Neural-network predictions for known or invented materials (not calculations):

[ML-r2SCAN+U] Cd2FeV2O8 in P-1: longitudinal acoustic velocity = 5.2 km/s
[ML-r2SCAN meta-GGA] FeZn18Mn2 in P312: longitudinal acoustic velocity = 4.4 km/s
[ML-r2SCAN meta-GGA] Sn2CuMn2 in R-3m: longitudinal acoustic velocity = 4.1 km/s
[ML-r2SCAN meta-GGA] VSi5Zn2 in I4/mmm: longitudinal acoustic velocity = 6.9 km/s
[ML-r2SCAN meta-GGA] Sn5RhLa in P4/mmm: longitudinal acoustic velocity = 3.8 km/s
[ML-r2SCAN meta-GGA] ScRbO2 in R-3m: longitudinal acoustic velocity = 6.4 km/s
[ML-r2SCAN meta-GGA] AlTi3N in Cmc2_1: longitudinal acoustic velocity = 8.2 km/s
[ML-r2SCAN meta-GGA] Al2Mg in P4/nmm: longitudinal acoustic velocity = 6.9 km/s
[ML-r2SCAN meta-GGA] Co2Mg3La4 in P2/m: longitudinal acoustic velocity = 3.4 km/s
[ML-r2SCAN meta-GGA] Sc16Bi9Sb3 in C222: longitudinal acoustic velocity = 4.1 km/s
[ML-r2SCAN meta-GGA] MgAu4Zn3 in R-3m: longitudinal acoustic velocity = 3.4 km/s
[ML-r2SCAN meta-GGA] TiMnC2 in I4_1/amd: longitudinal acoustic velocity = 9.5 km/s
[ML-r2SCAN meta-GGA] Al2IrRu3Mn2 in I4/mmm: longitudinal acoustic velocity = 6.1 km/s
[ML-r2SCAN meta-GGA] DyTh2SiO in Cmcm: longitudinal acoustic velocity = 4.2 km/s
[ML-r2SCAN meta-GGA] Cu2AsSe2S in Cmc2_1: longitudinal acoustic velocity = 3.8 km/s
[ML-r2SCAN meta-GGA] Sr6Li3Y4Nb6Ga3Ge14 in Pnma: longitudinal acoustic velocity = 5.0 km/s